# Values estimated by a neural network for known or invented materials (not calculations)

AlRuSc (space group Pnma, No. 62); ML-r²SCAN; elastic shear modulus: 37.3 GPa
Nb2VSe2S4 (space group P3m1); ML-r²SCAN+rVV10; elastic shear modulus: 27.1 GPa